1. Ti8Si7Ru15W2 (space group P-6m2, #187), neutral Ti vacancy, Ti-rich: ML-r²SCAN formation energy 1.85 eV
2. F-43m CdS(111)A/P6_3/mmc MoSe2(0001): ML-r²SCAN+rVV10 with HSE06 band edges barrier height for holes going from the film to the substrate -0.23 eV
3. Rb3Mo6Ir9O19 (space group Amm2, #38): ML-r²SCAN compression modulus 124 GPa
4. InIO5 (space group P4/nmm, #129): ML-r²SCAN effective mass of holes 3.6 m_e
5. Y4Sc2ZnRu5 (space group Immm, #71): ML-r²SCAN predicted energy gap 0.00 eV
6. amorphous GeTeS (atomic ratio Ge:Te:S = 30:51:19): ML-r²SCAN+rVV10 (remark: a learned potential made the glass) per-atom formation energy -0.03 eV per atom
7. Ba2(Se2O5)(SeO3) (space group Pnma, #62), (110) face, from the bulk band edges: ML-r²SCAN valence band maximum below the vacuum level 6.06 eV
8. amorphous Al–Zn–Nb–O (28.9 at.% Al, 6.3 at.% Zn, 4.3 at.% Nb and 60.5 at.% O): ML-r²SCAN (remark: a learned potential made the glass) ε_s 10.8
9. Ba3Cu2As4 (space group C2/m): ML-r²SCAN+rVV10 compression modulus 54 GPa
10. Ba3SnS5 (space group I4/mcm, #140): ML-r²SCAN+rVV10 predicted energy gap 1.89 eV
11. InAlAs (In fraction 0.5625)/AlGaAs (Al fraction 0.75) heterostructure, strained to In0.125Ga0.875As (001): ML-HSE06 + spin-orbit coupling (remark: this method failed a lab check) barrier height for electrons going from the first layer to the second layer 0.25 eV
12. Al4Si (space group P4_2/m, #84): ML-r²SCAN formation energy from the elements 0.14 eV per atom
13. Ca2PtSnO6 (space group P2_1/c, #14), Li substituting for Ca: ML-HSE (remark: further charges may be stable) acceptor ionization energy (0/-1) 0.31 eV
14. K3Na(TeS)(CO3) (space group P3, #143): ML-r²SCAN compression modulus 19.2 GPa
15. CrPd4Bi (space group I4/mmm): ML-r²SCAN compression modulus 134 GPa
16. HgZnTe (Hg fraction 0.6875)/Zn0.25Cd0.4375Mg0.3125Te heterostructure, strained to CdTe (001): ML-HSE06 + spin-orbit coupling (remark: this method failed a lab check) barrier height for holes going from the first layer to the second layer 0.53 eV